Surrogate-model predictions

crystal; symmetry; system; functional; remark; result
zircon-type ZrSiO4; -; Mn substituting for Zr next to N on the O site; estimated HSE06; shallow levels aren't counted; ε(0/-1) above the valence band maximum 2.61 eV
monoclinic ZrO2; -; C on O's site next to interstitial Fe; estimated HSE06; shallow levels aren't counted; location of ε(+8/+7) above the valence band edge 1.57 eV
α-Al2O3; -; P_Al-Zn_Al complex; estimated HSE06; shallow levels aren't counted; transition level above valence band (+1/-1) 5.32 eV
w-AlN; -; vanadium interstitial paired with the Be interstitial; surrogate HSE06 hybrid DFT; shallow levels aren't counted; transition level above valence band (+1/0) 4.35 eV
zinc-blende BAs; -; N_As-Mn_i pair; ML-estimated HSE06; shallow levels aren't counted; thermodynamic charge transition level (0/-1) from the valence band 1.5 eV
α-quartz SiO2; -; B on Si's site next to Cd on Si's site; ML-HSE06; shallow levels aren't counted; transition level above valence band (0/-1) 1.89 eV
crystalline InGaZnO4, with Ga and Zn ordered in rows; -; nearest-neighbour pair of a single Na interstitial and the As-on-Zn substitution; surrogate HSE06; shallow levels aren't counted; +2/0 thermodynamic level (from VBM) 2.97 eV
diamond cubic Si; Fd-3m; Ge substituting for Si next to a V_Si vacancy; estimated HSE06; shallow levels aren't counted; energy of the -1/-2 transition above the valence band top 1.04 eV
diamond (C); -; 1NN complex of the C vacancy with B occupying one C site; ML-HSE06; shallow levels aren't counted; ε(-1/-2) above the valence band maximum 3.28 eV
wurtzite ZnO; -; N on O's site next to interstitial F; ML-predicted HSE06; shallow levels aren't counted; +4/+2 thermodynamic level (from VBM) 0.42 eV
B1 MgO; -; Ge on the Mg site next to a Cu atom at an interstitial site; estimated HSE06; shallow levels aren't counted; E(+1/-1) − E_VBM 5.38 eV
monoclinic HfO2; P21/c; interstitial Cu next to interstitial Na; surrogate HSE06; shallow levels aren't counted; +3/+2 thermodynamic level (from VBM) 2.12 eV
hexagonal La2O3; -; Zn on La's site next to a vacancy of La; surrogate HSE06; shallow levels aren't counted; 0/-1 level relative to the VBM 1.11 eV
h-BN; P63/mmc; C in place of one N atom paired with a Co interstitial; ML-predicted HSE06; shallow levels aren't counted; transition level above valence band (+1/0) 2.62 eV
beta-Ga2O3; -; Sn in place of one Ga atom beside a Sb_Ga substitution; ML-estimated HSE06; shallow levels aren't counted; ε(+3/+1) referenced to the valence band edge 3.02 eV
diamond-cubic Ge; -; complex of substitutional As on the Ge sublattice and a Na_i interstitial; ML-HSE06; shallow levels aren't counted; thermodynamic +2/0 level above the valence band 0.54 eV
Hf0.5Zr0.5O2 in hafnia's polar orthorhombic form, with Hf and Zr in alternate (001) planes; -; interstitial N atom immediately neighbouring F on the O sublattice; ML-HSE06; shallow levels aren't counted; +2/0 level relative to the VBM 2.32 eV
2H-WS2; P63/mmc; nearest-neighbour pair of the Al_W substitutional defect and substitutional Ge on the W site; ML-estimated HSE06; shallow levels aren't counted; transition level for -2/-3 relative to the VBM 0.92 eV
fluorite CaF2; -; Ge on Ca's site next to S on F's site; ML-HSE06; shallow levels aren't counted; +2/+1 charge-state transition energy above the VBM 2.77 eV
4H-SiC; -; substitutional Ga on the Si sublattice paired with N on the Si site; estimated HSE06; shallow levels aren't counted; -1/-2 level relative to the VBM 2.99 eV
bixbyite Y2O3; -; Al-on-Y substitution as a nearest neighbour of the C interstitial; ML-estimated HSE06; shallow levels aren't counted; ε(-1/-2) − E_V 4 eV
β-Si3N4; -; substitutional Ge on the Si site next to S on the N sublattice; ML-estimated HSE06; shallow levels aren't counted; energy of the +1/-1 transition above the valence band top 3.58 eV
zinc-blende GaAs; -; single Fe atom replacing Ga immediately neighbouring Be at a site normally held by Ga; estimated HSE06; shallow levels aren't counted; 0/-1 level relative to the VBM 0.13 eV
rutile TiO2; P42/mnm; nearest-neighbour pair of Mn on the Ti sublattice and one Cu atom in an interstitial position; ML-predicted HSE06; shallow levels aren't counted; transition level for +5/+4 relative to the VBM 0.11 eV